F-43m ZnS(100) on I4mm Pb2ZrTiO6(110) [perovskite (100)] | ML-r²SCAN+rVV10 with HSE06 band edges | valence band offset of ZnS with respect to Pb2ZrTiO6: -0.02 eV
film of KZnF3(110) on GaAs(100) | ML-r²SCAN+rVV10 with HSE06 band edges | valence band offset of KZnF3 with respect to GaAs: -4.52 eV